| Formula | Symmetry | Theory | Highest polar longitudinal frequency [cm-1] |
|---|---|---|---|
| Ba2GeSe4 | P2_1/m | ML-r2SCAN and r2SCAN+rVV10 | 305 |
| S2TlTm | R-3m | ML-r2SCAN+rVV10 and r2SCAN | 299 |